Estimates, from a fitted model

# ML-estimated bulk modulus B [GPa]; ML-estimated Young's modulus E [GPa]
Cs<sub>0.1</sub>Rb<sub>0.9</sub>ClO<sub>4</sub>, 18.2, 18.9
Ti<sub>0.9</sub>La<sub>0.1</sub>O<sub>2</sub>, 169, 192
Ir<sub>4</sub>Ru, 338, 532
Nb0.2B2Mo0.8, 279, 479
AlTi<sub>2</sub>C<sub>0.2</sub>O<sub>0.8</sub>, 156, 236
Rb<sub>0.93</sub>Mo<sub>2.8</sub>Bi<sub>0.2</sub>Se<sub>3</sub>, 31.2, 41.1
Rb4Ag6S5, 29.3, 34.1
orthorhombic SrDy<sub>2</sub>CoO<sub>5</sub> (No. 71), 140, 174
hexagonal Os<sub>2</sub>N (No. 194), 387, 381
CeP2BiO8, 95, 118
FeGeBO4, 130, 147
LaS<sub>3</sub>, 54, 72
ZnAg<sub>0.2</sub>H<sub>0.8</sub>, 51, 58
LuMn0.95Ga0.05O3, 178, 191
Mg<sub>0.98</sub>Cr<sub>0.02</sub>I<sub>2</sub>, 18.2, 25.7
Ba<sub>0.92</sub>Ni<sub>4</sub>Sb<sub>9.24</sub>Sn<sub>2.76</sub>, 78, 107